Just to confirm, the room-temperature ML-estimated Debye characteristic temperature of P5Ta2 is 408 K.